We used a machine-learned model to estimate what the named method would give for every value below; these are not calculations or measurements. Some random noise has been added.

Applied to the Ag_Ge-Zrᵢ complex in zincblende Si₀.₅Ge₀.₅ (ordered alloy phase), ML-predicted HSE06 hybrid DFT gives the binding energy (positive if they attract) (between neutral defects) as about 2.21 eV.
Our ML-predicted HSE06 hybrid DFT estimate of the binding energy Eb for neutral pair from neutral constituents (positive if bound) for the Re–In complex (Re_Ge–In_Si) in zinc blende SiGe (F-43m, no. 216, an ordered alloy) is 0.08 eV.
In ML-predicted HSE06 hybrid DFT, the binding energy of the complex for neutral defects (> 0 is attractive) associated with Ag on Ge's site next to Ag on Si's site in zinc-blende SiGe (F-43m, an ordered alloy) is 0.4 eV.
Entry for the H_Si–Zr_Si center in zinc-blende SiGe (an ordered alloy): ML-predicted HSE06 hybrid DFT pair binding energy (neutral pair from neutral constituents, positive means attraction) = 2.0 eV.
The binding energy (positive if they attract) (between neutral defects) that ML-predicted HSE06 hybrid DFT assigns to a molybdenum interstitial defect complexed with a substitutional selenium atom (Mo_{i}–Se_{Si}) in Si-I is 0.70 eV.
In ML-predicted HSE06 hybrid DFT, the trapping energy (energy released when the neutral cluster binds one more neutral interstitial) associated with a single As4V defect in diamond-cubic germanium (No. 227) after capturing an extra N atom between lattice sites is 0.2 eV.
With exchange and correlation described by ML-predicted HSE06 hybrid DFT, the association energy (neutral pair from neutral constituents, > 0 is attractive) for a substitutional Zn impurity neighboring a substitutional F impurity in Si is about 2.3 eV.
The ML-predicted HSE06 hybrid DFT number for the binding energy (positive if they attract) (between neutral defects) of a Mn–Ru defect pair (Mn_Ge–Ru_i) in zinc blende Si0.5Ge0.5 (long-range-ordered alloy) is 2.1 eV.
The predicted pair binding energy (positive if bound) for neutral pair from neutral constituents for a Zr–Li defect pair (Zr_{Si}–Li_{i}) in zinc-blende GeSi (F-43m, alloy in an ordered configuration), using ML-predicted HSE06 hybrid DFT, is 1.3 eV.
Within the ML-predicted HSE06 hybrid DFT approximation, the association energy (neutral pair from neutral constituents, energy cost of separating the pair) for the Se_Ge-W_i complex in zinc-blende Si0.5Ge0.5 (F-43m, ordered alloy structure) takes the value about 0.8 eV.
For the defect in diamond-cubic germanium (Fd3̄m) made by adding interstitial Cu to a cluster of three In substituted next to a vacancy (remark: all defects neutral), the binding energy of the added interstitial expected from ML-predicted HSE06 hybrid DFT is about 1.8 eV.
